Estimates, from a fitted model

# ML-estimated Young's modulus [gigapascals]; ML-estimated modulus of rigidity [GPa]; ML-estimated modulus of compression [GPa]
Pd5Sc (P6/mmm): 170, 59, 166
CoTi3: 110, 38.5, 129
Ni0.9Fe0.1O: 220, 86, 194
ErP66: 50, 20.8, 26.2
AlCNi3 (Pm-3m): 180, 68, 181
AlCr2N: 250, 103, 155
Ti0.07V0.93C: 450, 196, 274
SrCo0.9Ni1.1As2: 80, 32.7, 65